Note: every value here is a machine-learned estimate of the named method's result; none was calculated or measured. Some random noise has been added.

For the neutral complex binding energy of a vacancy and the Y_Ge substitutional defect in adjacent positions in the germanium lattice, surrogate HSE06 yields about 2.79 eV.
We consider a single Br atom replacing Si and one Cu atom in an interstitial position on neighbouring sites in SiGe, ordered as zinc blende (the real alloy is random), for which the surrogate HSE06 neutral complex binding energy is 1.1 eV.
We report the surrogate HSE06 neutral binding energy (referenced to the two isolated neutral defects, positive if pairing is favoured) for substitutional Ag on the Ge site paired with an extra Cr atom between lattice sites at nearest-neighbour distance in SiGe as 1.7 eV.
Result for the defect in Si made by adding the F interstitial to a vacancy with three As on neighbouring lattice sites, surrogate HSE06 level, sequential binding energy (energy with which the preformed neutral cluster holds one further neutral interstitial): 2.53 eV.
Within surrogate HSE06, the neutral-state binding energy for an extra Hf atom between lattice sites with Fe at a site normally held by Ge as its nearest neighbour in SiGe (F-43m) comes to 2.6 eV.
The surrogate HSE06 binding energy for a pair of adjacent defects in SiGe, ordered as zinc blende (the real alloy is random) comprising the F interstitial and one F atom in an interstitial position (remark: all defects neutral) is 1.4 eV.
In this work, the defect-defect binding energy for SiGe with one Cr atom in place of a host Si atom sitting right next to the Nb-on-Ge substitution (remark: all defects neutral) at the surrogate HSE06 level is about 2.66 eV.
Surrogate HSE06 puts the binding energy (separated minus paired, all defects neutral) for Cu occupying one Si site immediately neighbouring a single W atom replacing Si in silicon at 1.1 eV.
The neutral-interstitial binding energy that surrogate HSE06 assigns to the vacancy-dopant cluster N4V in Si with a single Ta interstitial attached is 0.72 eV.
Surrogate HSE06 puts the neutral complex binding energy for SiGe with Sc substituting for Ge sitting right next to substitutional Bi on the Ge site at about 1.2 eV.
In the surrogate HSE06 description of Ta on a host lattice site paired with the Mo_i defect at nearest-neighbour distance in germanium (remark: all defects neutral), the defect-defect binding energy is 2.04 eV.
When the Ag interstitial added to the vacancy-centred ZnV cluster in Si (remark: all defects neutral) is treated with surrogate HSE06, the incremental interstitial binding energy is 4.2 eV.
Within the surrogate HSE06 approximation, the binding energy (cost of moving the two defects far apart, all species neutral) for the Al_Ge substitutional defect and substitutional H on the Ge site on neighbouring sites in germanium takes the value 1.0 eV.
Density functional theory with surrogate HSE06 puts the pair binding energy (neutral charge states, negative if unbound) for a defect pair in Si with a substitutional Sn atom next to an interstitial Pt atom at 0.4 eV.
Applied to a single Cu atom replacing Ge and C substituting for Si in adjacent positions in the SiGe, ordered as zinc blende (the real alloy is random) lattice, surrogate HSE06 gives the pairing energy (isolated neutral defects minus neutral pair, positive if bound) as 0.8 eV.
The surrogate HSE06 functional places the neutral complex binding energy for Ge (Fd-3m) containing substitutional Pd on the Ge site and one C atom in an interstitial position as nearest neighbours at 1.4 eV.
For the total binding energy of a single Sn2As2V defect in Si (remark: all defects neutral), surrogate HSE06 yields 5.48 eV.
